Estimated by a model fitted to DFT

Task: estimate the surrogate r²SCAN+rVV10 result for the ZrH2 (101) [I4/mmm]/CaTiO3 (010) [Pnma] interface (remark: this method failed a lab check: work of separation).
Answer: work of separation 1.54 J/m²

Q: What does surrogate r²SCAN+rVV10 give for the NiB (110) [Cmcm]/CaGa2As2 (11-20) [R-3m] interface (remark: this method failed a lab check: work of separation)?
A: The work of separation is 2.02 J/m².

Q: What does surrogate r²SCAN+rVV10 give for the PtGe (001) [Pnma]/YSi2 (10-10) [P6/mmm] interface?
A: The work of separation is 2 J/m².

Task: estimate the surrogate r²SCAN+rVV10 result for I4/mmm In(001) on Pnma GeSe(100) (remark: this method failed a lab check: work of separation).
Answer: work of separation 0.51 J/m²

Q: What does surrogate r²SCAN+rVV10 give for Ir(111) on VSi2(11−21) (C40 structure) (remark: this method has passed no lab check, and failed one on pairs that react)?
A: The work of separation is 4.86 J/m².

Task: estimate the surrogate r²SCAN+rVV10 result for Fm-3m Pt(100) on I-42d AgAlS2(110) (remark: this method failed a lab check: work of separation).
Answer: work of separation 2.1 J/m²

Q: What does surrogate r²SCAN+rVV10 give for the AuSn4 (001) [Ccce]/Ni2B (101) [I4/mcm] interface?
A: The work of separation is 2.48 J/m².

Task: estimate the surrogate r²SCAN+rVV10 result for the PdSi (101) [Pnma]/Cu (111) [Fm-3m] interface.
Answer: work of separation 2.78 J/m²

Task: estimate the surrogate r²SCAN+rVV10 result for the FeP2 (001) [Pnnm]/SiO2 (101) [P41212] interface.
Answer: work of separation 1.72 J/m²

Task: estimate the surrogate r²SCAN+rVV10 result for the YAg (110) [Pm-3m]/MoO2 (10-1) [P21/c] interface.
Answer: work of separation 2.74 J/m²

Q: What does surrogate r²SCAN+rVV10 give for the Hf2N2S (0001) [P-3m1]/SrMg2Bi2 (0001) [P-3m1] interface?
A: The work of separation is 0.83 J/m².

Q: What does surrogate r²SCAN+rVV10 give for the Ni3S2 (10-11) [R32]/Pt (100) [Fm-3m] interface?
A: The work of separation is 2.81 J/m².